Formula & Space group & Method & Rigidity modulus [GPa] \\
\hline
AgPt3Ti2 & C2/m & ML-r2SCAN & 67 \\
SnAlTe2 & Pmc21 & ML-r²SCAN+rVV10 & 13.2 \\
UZr3Hf6N10 & Amm2 & ML-r2SCAN & 158 \\
strontium tantalum oxynitride & C2221 & ML-r2SCAN & 106 \\
MoNSeO7 & P21 & ML-r2SCAN & 12.7 \\
Zn4Rh3 & R-3 & ML-r2SCAN & 72 \\
CaAg2GaAl & Imm2 & ML-r2SCAN & 21.8 \\
HfGd2N3 & Immm & ML-r2SCAN & 139 \\